These calculated values have been blurred a little, so none is exact

According to approximate HSE06, the F_S-Nb_Mo pair in 2H-MoS2 (P63/mmc) has a binding energy with the Fermi level at the conduction band's bottom of 0.33 eV.

At the approximate HSE06 level, the F_O-Mg_Sc pair in cubic Sc2O3 shows a ε(+1/0) above the valence band maximum of 0.27 eV.